Reminder to self: ML-estimated volume modulus of Fe0.6Sb1.4O4 = 197 gigapascals.
Reminder to self: ML-estimated volume modulus of Ba₂Sm(CuO₂)₄ = 108 gigapascals.